{"formula": "Ca₃Ni₁₄As₂", "sg": "#216", "xc": "ML-r²SCAN", "plasma frequency ω_p [eV]": 2.1}
{"formula": "cubic Ir(111) deposited on tetragonal PdSe(110)", "xc": "ML-r2SCAN+rVV10", "remark": "this method failed a lab check", "work of separation [J/m²]": 2.2}
{"formula": "Sr₂ZnO₂(SeO₄)", "sg": "#4", "xc": "ML-r²SCAN", "remark": "without LO-TO splitting", "highest Γ-point phonon frequency [1/cm]": 846}
{"formula": "CaY₂AlN(112)", "sg": "#123", "xc": "ML-r²SCAN", "work function Φ [eV]": 2.6}
{"formula": "Ca₄SnP₂S₁₂(103)", "sg": "#139", "case": "from the bulk band edges", "xc": "ML-r2SCAN+rVV10", "ionisation energy [eV]": 5.5}
{"formula": "YAu₂Al₂", "sg": "#129", "xc": "ML-r²SCAN", "modulus of rigidity [GPa]": 37}
{"formula": "Zn2P3CO8", "sg": "C222", "xc": "ML-r2SCAN+U", "modulus of rigidity [GPa]": 32}
{"formula": "Ca3Ag4In4", "sg": "Immm", "xc": "ML-r²SCAN", "modulus of rigidity [GPa]": 19}
{"formula": "two-layer SnPO₃F slab", "xc": "ML-r2SCAN+rVV10", "remark": "this method failed a lab check", "work of separation [J/m²]": 0.31}
{"formula": "Pd(111) on a rock salt-type KCl(110) substrate", "xc": "ML-r2SCAN+rVV10 with HSE06 band edges", "Schottky barrier height for electrons [eV]": 3.1}
{"formula": "RaSrTeSeN₄", "sg": "#62", "xc": "ML-r2SCAN and HSE06", "static k value": 12}
{"formula": "V3Mn9O16", "sg": "P-4m2", "xc": "ML-HSE06, on the structure from r2SCAN", "high-frequency dielectric constant": 4.6}
{"formula": "calcium vanadate fluoride (Ca₅V₃O₁₂F)", "sg": "#2", "xc": "ML-HSE", "high-frequency dielectric constant": 3.2}
{"formula": "CuNiO₂", "sg": "#166", "case": "at 300 K", "xc": "ML-r2SCAN+U", "isotopically pure lattice thermal conductivity [W/mK]": 42}
{"formula": "K₂Bi(CO₃)(VO₄)", "sg": "#11", "xc": "ML-r²SCAN", "electron effective mass [mₑ]": 4}
{"formula": "Nb4FeAg4Mo3Se21", "sg": "Pm", "case": "(10-1) surface", "xc": "ML-r2SCAN+rVV10", "surface energy γ [J/m²]": 0.3}
{"formula": "Mg₅Te₂Au₃(111)", "sg": "#53", "xc": "ML-RPBE", "Cl adsorption energy (RPBE) [eV]": -1.7}
{"formula": "Y₄CoSc₃Mo₄O₂₄", "sg": "#1", "xc": "ML-r2SCAN+rVV10", "formation energy from the elements [eV per atom]": -3.0}
{"formula": "PdGa5 on AlN(000-1)", "xc": "ML-r2SCAN with HSE06 band edges", "remark": "this method failed a lab check", "Schottky barrier height for electrons [eV]": 2.8}
{"formula": "NaNbO3", "sg": "Pm-3m", "xc": "ML-r²SCAN", "high-frequency dielectric constant": 5.4}
{"formula": "Ga₂AsP(001) covered by NbAu₂", "xc": "ML-r²SCAN", "areal energy density of the interface [J/m²]": 1.1}
{"formula": "Si(110) covered by NbPd₃", "xc": "ML-r2SCAN with HSE06 band edges", "remark": "this method failed a lab check", "Schottky barrier height for electrons [eV]": 0.6}
{"formula": "Ce2CrGaO8", "sg": "Pbcn", "xc": "ML-r2SCAN+rVV10, with HSE06's ε∞", "static k value": 28}
{"formula": "Cd₂₄CuMg₇O₃₂", "sg": "#69", "xc": "ML-PBE0", "estimated electronic band gap [eV]": 2.0}